Surrogate-model predictions

| compound | functional | remark | work of separation W_sep [J/m2] |
|---|---|---|---|
| rhombohedral RbDyO₂(101̄4) deposited on cubic BeS(110) | surrogate r²SCAN+rVV10 | - | 0.9 |
| Sb(0001) on TiSi(110) (FeB structure) | surrogate r²SCAN+rVV10 | this method has passed no lab check, and failed one on pairs that react | 0.9 |
| tetragonal Zr₃Te(110) deposited on tetragonal InGaAs₂(001) [zincblende (100)] | surrogate r²SCAN+rVV10 | this method failed a lab check: work of separation | 3.3 |
| CrB-type TaB(010) deposited on hexagonal Nb₂GaC(0001) | surrogate r²SCAN+rVV10 | - | 5.9 |